# Predictions of a model fitted to DFT for known or invented materials

ML-r2SCAN run on orthorhombic La2ZrCu18Ge15C3 (Imm2) finished: phonon free energy at 100 K = 32.1 meV/atom
ML-r2SCAN run on MgNi5B2 (P-1) finished: transverse sound velocity = 3.27 km/s
ML-r²SCAN shifted to the HSE06 gap run on CsRbBiF5 (Cmcm) finished: static electronic birefringence = 0.0235
ML-r²SCAN shifted to the HSE06 gap run on monoclinic CsSrVO4 (P2_1/m) finished: n (E ∥ c, λ = 589 nm) = 1.84